These calculated values have been blurred a little, so none is exact

| Formula | Symmetry | System | Method | Remark | Result |
|---|---|---|---|---|---|
| Si | - | N hopping between interstitial positions, charge state -1 | approximate HSE | - | energy barrier for three-dimensional migration 0.36 eV |
| hexagonal La2O3 | P-3m1 | Zn hopping between interstitial positions, charge state +2 | approximate r²SCAN | The lowest form's or the saddle's largest moves, in the smaller cell and then in HSE06, add up to over 0.8 Å, so HSE06's value is less sure | barrier to migration along the (0 0 1) plane 0.1 eV |
| zinc blende BN | F-43m | Cr hopping between interstitial positions, charge state 0 | approximate HSE | At the highest saddle the closed shell isn't the lowest electronic state | energy barrier for three-dimensional migration 4.17 eV |
| ordered zinc blende Si0.5Ge0.5 | F-43m | Au hopping between interstitial positions, charge state +1 | approximate r²SCAN | - | energy barrier for three-dimensional migration 0.44 eV |
| anatase TiO2 | I4_1/amd | S hopping between interstitial positions, charge state +2 | approximate r²SCAN | - | energy barrier for three-dimensional migration 1.15 eV |
| Ru | - | Co–vacancy pair moving on the Ru sublattice | approximate r²SCAN | - | energy barrier for three-dimensional migration 2.07 eV |
| AlN | - | Pd hopping between interstitial positions, charge state 0 | approximate r²SCAN | - | barrier to migration along the (0 0 1) plane 0.79 eV |
| CdTe | - | vanadium hopping between interstitial positions, charge state +2, unpaired electrons: 3 | approximate r²SCAN | The search reached its limit of time before it had tried every likely hop, so a lower path is likelier than usual; By the program's test, r2SCAN's top is a crossing of two electronic states, and not a smooth saddle | energy barrier for three-dimensional migration 0.56 eV |